Pmc21 AlInN2(010) [wurtzite (10-10)] on I-4 Cu2ZnSnS4(100) by ML-r2SCAN+rVV10 -> interface dipole potential -0.9 eV
P63/mmc Ti3Al(0001) on I41/amd TbVO4(100) by ML-r2SCAN+rVV10 -> interface dipole potential -0.3 eV
P63/mmc SrAgP(10-12) on Fm-3m Tl2PtCl6(100) by ML-r2SCAN+rVV10 -> interface dipole potential -1.5 eV
YB4 (100) grown on GaAs (111)A, fit 2 by ML-r2SCAN+rVV10 -> interface dipole potential -0.7 eV
AlF3 (01-12) grown on CaTe (100) by ML-r2SCAN+rVV10 -> interface dipole potential 1.5 eV
P-3m1 SnSe2(0001) on Fm-3m Li2O(111) by ML-r2SCAN+rVV10 -> interface dipole potential 1.3 eV
I-42m Ag2ZnSnS4(110) on P-4m2 InGaAs2(100) [zincblende (110)] by ML-r2SCAN+rVV10 -> interface dipole potential 0.6 eV
Ni3Se2 (10-11) grown on InSb (110) by ML-r2SCAN+rVV10 -> interface dipole potential 0.3 eV
Na3OCl (110) grown on Cs2GeF6 (110) by ML-r2SCAN+rVV10 -> interface dipole potential -0.4 eV
CaPtO3 (010) grown on SrTiO3 (100) by ML-r2SCAN+rVV10 -> interface dipole potential -1.7 eV
Sr4P2O (101) grown on TiO2 (100) [P42/mnm] by ML-r2SCAN+rVV10 -> interface dipole potential -2.7 eV
MgSe (100) grown on SnF4 (001) by ML-r2SCAN+rVV10 -> interface dipole potential -1.9 eV
MgTe (11-20) grown on MoSe2 (0001) by ML-r2SCAN+rVV10 -> interface dipole potential 0.1 eV
P63/mmc AlTi4N3(0001) on P4/nmm BaZrN2(001) by ML-r2SCAN+rVV10 -> interface dipole potential 3.5 eV
ZrC (100) grown on Cu2O (111) by ML-r2SCAN+rVV10 -> interface dipole potential -0.5 eV
P-421m BaTe3(101) on Fd-3m Ca2Ta2O7(100) by ML-r2SCAN+rVV10 -> interface dipole potential -0.4 eV
P42/mnm MnF2(100) on P4mm PbTiO3(100) by ML-r2SCAN+rVV10 -> interface dipole potential 1.2 eV
MgPd (110) grown on YScO3 (100) by ML-r2SCAN+rVV10 -> interface dipole potential 0.9 eV
Fd-3m TiW(110) [bcc (110)] on Pnma YScO3(110) by ML-r2SCAN+rVV10 -> interface dipole potential 2.6 eV
MgBr2 (0001) grown on IrF3 (0001) by ML-r2SCAN+rVV10 -> interface dipole potential -2.0 eV
AgAlSe2 (110) grown on SiGe (110) by ML-r2SCAN+rVV10 -> interface dipole potential -0.2 eV
SnTe (100) grown on Si (110), fit 4 by ML-r2SCAN+rVV10 -> interface dipole potential -0.7 eV
SrMg (110) grown on monoclinic BiVO4 (010) by ML-r2SCAN+rVV10 -> interface dipole potential -2.1 eV
SrS2 (001) grown on Si (100) by ML-r2SCAN+rVV10 -> interface dipole potential 0.8 eV
BaAgSb (0001) grown on CaZnF4 (001) by ML-r2SCAN+rVV10 -> interface dipole potential -1.5 eV
Pnma BiCuS2(001) on Pbcn MgTe2O5(110) by ML-r2SCAN+rVV10 -> interface dipole potential 0.2 eV
Fm-3m CoSi2(110) on Cmc21 SrBi2Ta2O9(100) by ML-r2SCAN+rVV10 -> interface dipole potential -0.8 eV
P63/mmc Cr2AlC(0001) on F-43m GaN(100) by ML-r2SCAN+rVV10 -> interface dipole potential -2.6 eV
Fm-3m Au(100) on P63/mmc WSe2(0001) by ML-r2SCAN+rVV10 -> interface dipole potential 0.8 eV
Sr4As2O (001) grown on SrV2O6 (100) by ML-r2SCAN+rVV10 -> interface dipole potential -2.6 eV
MgF2 (100) grown on MgAl2C2 (0001) by ML-r2SCAN+rVV10 -> interface dipole potential 0.3 eV
YP (100) grown on AlAs (110) by ML-r2SCAN+rVV10 -> interface dipole potential -0.8 eV